{"compound": "AlSb/CdSe on InP(001)", "method": "ML-HSE06 with spin–orbit coupling", "remark": "this method failed a lab check", "electron barrier from the first layer into the second [eV]": -1.06}
{"compound": "AlGaAs (Al content 37.5%)–InAlP (In content 6.25%) heterointerface grown on GaAs(001)", "method": "ML-HSE06 with spin–orbit coupling", "remark": "this method failed a lab check", "electron barrier from the first layer into the second [eV]": -0.57}
{"compound": "Cd0.3125Mg0.6875Te/Hg0.1875Cd0.8125S0.4375Te0.5625 on CdTe(001)", "method": "ML-HSE06 with spin–orbit coupling", "remark": "this method failed a lab check", "electron barrier from the first layer into the second [eV]": -1.21}
{"compound": "In0.125Al0.625Ga0.25N/In0.375Ga0.625N on GaN(0001)", "method": "ML-HSE06 with spin–orbit coupling", "remark": "this method failed a lab check", "electron barrier from the first layer into the second [eV]": -1.25}